Read every value below as a machine-learned estimate of what the stated method would give, not as a calculation or measurement. Some random noise has been added.

For the relaxed separation work of Ag (111) on Mo-ended Mo3Si (001) with an amount of fluorine equivalent to 2/3 ML where the two meet (remark: this method has passed no lab check, and failed one on pairs that react), ML-estimated r²SCAN+rVV10 yields 0.6 J/m^2.
This section concerns beryllium substituting for Si sitting between the Hf5Si3 (Mn5Si3 type) film and the SiGe (110) surface (remark: an idealized interface), whose interface segregation energy (referenced to the dopant inside the semiconductor, negative if the best interface site attracts it) in ML-estimated r²SCAN is about -1.32 eV.
Turning to substitutional hydrogen on the carbon site next to substitutional antimony on the carbon site in zinc-blende SiC, the ML-estimated HSE binding energy (energy released on pairing) for neutral defects amounts to about 3.27 eV.
Going by ML-estimated HSE, the binding energy of the complex (neutral pair from neutral constituents, positive = bound) for the Li_i–S_i pair in zinc-blende GaP (F-43m) should be about 1.4 eV.
The ML-estimated r²SCAN prediction for the separation energy per unit area (after relaxation, impurity kept on the side that minimizes the energy) of an interface holding fluorine at 5.0 atoms per nm² between Ti (0001) and AlF3 (10-10) (remark: not checked against measurements) is 0.7 J/m^2.
